Machine-learning estimates, not calculations

{"formula": "TaN", "case": "Zn_N–V_N pair, WC-type", "xc": "ML-predicted r2SCAN", "rate-limiting migration barrier [eV]": 4.74}
{"formula": "AlN", "case": "-1 state of As_N bound to a nearest-neighbour N vacancy, wurtzite", "xc": "surrogate r2SCAN", "activation energy for migration [eV]": 4.78}
{"formula": "InGaAs2", "case": "diffusing Hf interstitials with charge +2, ordered zinc-blende", "xc": "ML-estimated r2SCAN", "long-range migration barrier [eV]": 1.24}
{"formula": "YOF", "sg": "R-3m", "case": "interstitial iron diffusion, rhombohedral, charge +2", "xc": "surrogate HSE06", "migration energy [eV]": 2.19}
{"formula": "YF3", "sg": "Pnma", "case": "+3 state of mobile interstitial Br, orthorhombic", "xc": "ML-r2SCAN", "migration barrier [eV]": 1.59}
{"formula": "Cu2O", "sg": "Pn-3m", "case": "Hf_int in charge state +1, cuprite", "xc": "surrogate r2SCAN", "hopping barrier for long-range diffusion [eV]": 0.81}
{"formula": "ZrO2", "sg": "P21/c", "case": "interstitial Co carrying total charge 0, monoclinic", "xc": "ML-r2SCAN", "migration barrier [eV]": 2.02}
{"formula": "rutile GeO2", "case": "P_i carrying total charge +1", "xc": "ML-r2SCAN", "migration barrier [eV]": 1.66}
{"formula": "Y2O3", "sg": "Ia-3", "case": "mobile interstitial N with charge +3, bixbyite", "xc": "ML-r2SCAN", "migration energy [eV]": 0.99}
{"formula": "TiO2", "sg": "P42/mnm", "case": "W interstitial in the +4 charge state, rutile", "xc": "ML-HSE06", "migration barrier [eV]": 1.75}
{"formula": "α-Al2O3", "case": "+1 state of As_int", "xc": "ML-predicted HSE06", "migration enthalpy [eV]": 2.14}
{"formula": "WS2", "sg": "P63/mmc", "case": "interstitial Sn diffusion, bulk 2H, charge 0", "xc": "surrogate r2SCAN", "hopping barrier for long-range diffusion [eV]": 1.13}
{"formula": "CdTe", "sg": "F-43m", "case": "+3 state of In_i, zinc-blende", "xc": "estimated r2SCAN", "activation energy for migration [eV]": 1.01}
{"formula": "ZnSe", "case": "+1 state of As_i, zinc-blende", "xc": "ML-estimated r2SCAN", "energy barrier for diffusion (excluding formation) [eV]": 0.66}
{"formula": "HfSiO4", "sg": "I41/amd", "case": "Ti on interstitial sites with charge 0, zircon-type", "xc": "ML-r2SCAN", "migration barrier [eV]": 0.68}
{"formula": "ZrSiO4", "sg": "I41/amd", "case": "Sn migration by the interstitial mechanism, zircon-type, charge +4", "xc": "ML-r2SCAN", "hopping barrier for long-range diffusion [eV]": 1.21}
{"formula": "rock-salt MgO", "case": "interstitial Sc carrying total charge +1", "xc": "ML-estimated r2SCAN", "rate-limiting migration barrier [eV]": 1.14}
{"formula": "cubic BN", "case": "Cu interstitial [0]", "xc": "surrogate HSE06", "migration barrier [eV]": 0.66}
{"formula": "In2O3", "case": "mobile interstitial Sb, q = -1, bixbyite", "xc": "ML-estimated HSE06", "hopping barrier for long-range diffusion [eV]": 1.23}
{"formula": "monoclinic HfO2", "case": "Sc interstitial with charge +3", "xc": "ML-predicted r2SCAN", "kinetic barrier to long-range diffusion [eV]": 2.26}
{"formula": "Si3N4", "case": "Ti interstitial [+1], β-phase", "xc": "estimated r2SCAN", "kinetic barrier to long-range diffusion [eV]": 0.94}
{"formula": "SnO2", "sg": "P42/mnm", "case": "As migration by the vacancy mechanism, rutile, on O's site, paired with a vacancy of O, charge +1", "xc": "estimated r2SCAN", "migration enthalpy [eV]": 2.57}
{"formula": "InP", "sg": "F-43m", "case": "He interstitial with charge 0, zinc-blende", "xc": "estimated r2SCAN", "rate-limiting migration barrier [eV]": 0.87}
{"formula": "WSe2", "sg": "P63/mmc", "case": "barium migration by the interstitial mechanism, bulk 2H, charge +2", "xc": "surrogate r2SCAN", "migration barrier [eV]": 1.7}
{"formula": "rhombohedral LiTaO3", "case": "mobile interstitial La carrying total charge +3", "xc": "ML-estimated r2SCAN", "diffusion barrier [eV]": 3.06}
{"formula": "CaF2", "case": "mobile interstitial Hf in the 0 charge state, fluorite-type", "xc": "ML-predicted r2SCAN", "activation energy for migration [eV]": 1.61}
{"formula": "GaP", "sg": "F-43m", "case": "interstitial Mn diffusion, zinc-blende, charge 0", "xc": "estimated r2SCAN", "migration enthalpy [eV]": 0.54}
{"formula": "SiC", "sg": "P63mc", "case": "migration of interstitial Ti, 4H, charge +4", "xc": "surrogate HSE06", "migration enthalpy [eV]": 2.6}
{"formula": "zinc blende boron arsenide", "sg": "F-43m, No. 216", "case": "interstitial vanadium diffusion, net charge 0", "xc": "estimated HSE06 hybrid DFT", "migration barrier [eV]": 2.56}
{"formula": "ZnO", "sg": "P63mc", "case": "0 state of Fe in interstitial configuration, wurtzite", "xc": "estimated r2SCAN", "migration enthalpy [eV]": 0.71}
{"formula": "GaN", "case": "Cr(i)^+2, wurtzite", "xc": "ML-estimated r2SCAN", "migration barrier [eV]": 1.46}
{"formula": "C", "sg": "Fd-3m", "case": "vacancy-assisted Re on C sites (with V_C) in the +2 charge state, diamond-cubic", "xc": "ML-predicted r2SCAN", "migration barrier [eV]": 8.69}